Surrogate-model predictions

ML-predicted HSE06 hybrid DFT gives a Mo dopant on a Ga site adjacent to an In dopant on a Ga site in beta-gallia (remark: shallow levels aren't counted) a charge-state transition level (2+/+) under the CBM of 2.14 eV.

surrogate HSE06 hybrid DFT predicts that interstitial O adjacent to a Li interstitial in α-quartz silicon dioxide has an E_bind for neutral defects (positive if bound) of 4.97 eV.

estimated HSE06 hybrid DFT predicts that a K interstitial adjacent to an Y dopant on an Al site in w-aluminium nitride has an E_bind for Y_{Al}[0] + K_{i}[-] → (Y_{Al}-K_{i})[-] (positive if bound) of 0.59 eV.

ML-estimated HSE06 hybrid DFT gives Lu on Si's site next to Mg on Si's site in Si2N2O in Cmc21 an E_bind for Lu_{Si}[0] + Mg_{Si}[+] → (Lu_{Si}-Mg_{Si})[+] (positive if bound) of 1.28 eV.

ML-HSE06 hybrid DFT gives a Sn dopant on a Si site adjacent to a Nb dopant on a Si site in hafnium orthosilicate (HfSiO4) in No. 141 an E_bind for Nb_{Si}[0] + Sn_{Si}[2-] → (Nb_{Si}-Sn_{Si})[2-] (positive if bound) of 0.62 eV.

ML-estimated HSE06 hybrid DFT predicts that Al on Si's site next to Cl on C's site in 3C-SiC in F-43m (remark: shallow levels aren't counted) has a charge-state transition level (2+/+) referenced to the VBM of 1.84 eV.

surrogate HSE06 hybrid DFT gives interstitial N adjacent to a Ta dopant on a Ga site in wurtzite gallium(III) nitride an E_bind for Ta_{Ga}[0] + N_{i}[-] → (Ta_{Ga}-N_{i})[-] (positive if bound) of 1.69 eV.

ML-HSE06 hybrid DFT gives an O interstitial adjacent to a H interstitial in cubic gallium(III) phosphide an E_bind for H_{i}[-] + O_{i}[0] → (H_{i}-O_{i})[-] (positive if bound) of 0.33 eV.

surrogate HSE06 hybrid DFT gives a Zn dopant on an Al site adjacent to a Ta dopant on an Al site in α-aluminium oxide (remark: shallow levels aren't counted) a charge-state transition level (0/-) under the CBM of 1.72 eV.

ML-estimated HSE06 hybrid DFT predicts that a H interstitial adjacent to a Be dopant on a Hf site in baddeleyite-type hafnium dioxide (remark: shallow levels aren't counted) has a charge-state transition level (+/-) referenced to the VBM of 1.12 eV.

estimated HSE06 hybrid DFT gives Sc on B's site next to interstitial O in h-BN in P63/mmc an E_bind for Sc_{B}[0] + O_{i}[-] → (Sc_{B}-O_{i})[-] (positive if bound) of 1.96 eV.

ML-estimated HSE06 hybrid DFT gives a Lu dopant on an In site adjacent to a Fe dopant on an In site in zinc-blende indium(III) phosphide an E_bind for Fe_{In}[0] + Lu_{In}[0] → (Fe_{In}-Lu_{In})[0] (positive if bound) of 0.06 eV.

ML-HSE06 hybrid DFT gives Hf on Mg's site next to Ti on Mg's site in MgO in Fm-3m an E_bind for Hf_{Mg}[0] + Ti_{Mg}[0] + e⁻ → (Hf_{Mg}-Ti_{Mg})[-] (positive if bound) of 0.56 eV.

estimated HSE06 hybrid DFT gives Ge on In's site next to interstitial Cu in bixbyite In2O3 in Ia-3 an E_bind for Ge_{In}[+] + Cu_{i}[+] → (Ge_{In}-Cu_{i})[2+] (positive if bound) of -0.02 eV.

surrogate r2SCAN meta-GGA predicts that Co migration by the interstitial mechanism in ZrO2 in P21/c (monoclinic, charge +1) has a migration barrier of 2.81 eV.

surrogate HSE06 hybrid DFT gives a Mn interstitial adjacent to a F interstitial in wurtzite zinc(II) oxide in No. 186 (remark: shallow levels aren't counted) a charge-state transition level (3+/2+) referenced to the VBM of 0.44 eV.

ML-predicted HSE06 hybrid DFT gives Lu at a substitutional site adjacent to Bi at a substitutional site in diamond cubic elemental silicon (remark: shallow levels aren't counted) a charge-state transition level (+/0) referenced to the VBM of 0.24 eV.

surrogate HSE06 hybrid DFT predicts that a F dopant on an As site adjacent to an As-on-Ga antisite defect in cubic gallium(III) arsenide has an E_bind for neutral defects (positive if bound) of 2.06 eV.

ML-estimated r2SCAN meta-GGA predicts that Ta migration by the interstitial mechanism in HfZrO4 in Pc (ordered ferroelectric, charge +3) has a migration barrier of 2.3 eV.

ML-predicted HSE06 hybrid DFT predicts that a vanadium interstitial adjacent to Be at a substitutional site in cubic diamond (carbon) has an E_bind for Be_{C}[0] + vanadium_{i}[2+] → (Be_{C}-vanadium_{i})[2+] (positive if bound) of 4.41 eV.

ML-predicted HSE06 hybrid DFT predicts that a Be interstitial adjacent to a Mn dopant on a La site in hexagonal lanthanum(III) oxide in No. 164 has an E_bind for Mn_{La}[+] + Be_{i}[2+] → (Mn_{La}-Be_{i})[3+] (positive if bound) of 0.32 eV.

ML-predicted HSE06 hybrid DFT gives a Mo dopant on a La site adjacent to a F dopant on an O site in rhombohedral lanthanum aluminum oxide an E_bind for F_{O}[+] + Mo_{La}[+] → (F_{O}-Mo_{La})[2+] (positive if bound) of 0 eV.

ML-HSE06 hybrid DFT predicts that a Zn dopant on a W site adjacent to a Se dopant on a S site in tungstenite (tungsten disulphide) in No. 194 has an E_bind for Se_{S}[0] + Zn_{W}[3-] → (Se_{S}-Zn_{W})[3-] (positive if bound) of -0.01 eV.

ML-predicted HSE06 hybrid DFT predicts that a Si dopant on a Sn site adjacent to a N dopant on an O site in rutile stannic oxide in No. 136 (remark: shallow levels aren't counted) has a charge-state transition level (3+/2+) referenced to the VBM of 1.2 eV.

ML-predicted HSE06 hybrid DFT gives a Sn dopant on a Si site adjacent to a Sc dopant on a Si site in β-trisilicon tetranitride an E_bind for Sc_{Si}[-] + Sn_{Si}[2-] → (Sc_{Si}-Sn_{Si})[3-] (positive if bound) of -0.75 eV.

estimated r2SCAN meta-GGA predicts that diffusion of interstitial N in bixbyite yttrium(III) oxide in No. 206 (1+ charge state) has a migration barrier of 1.8 eV.

estimated HSE06 hybrid DFT gives diffusion of the Y_{Zn}-V_{Zn} complex in zinc-blende ZnS in No. 216 (1- charge state) a migration barrier of 1.69 eV.

ML-predicted r2SCAN meta-GGA predicts that diffusion of the Hf_{Zn}-V_{Zn} complex in zinc-blende ZnSe in No. 216 (neutral charge state) has a migration barrier of 1.59 eV.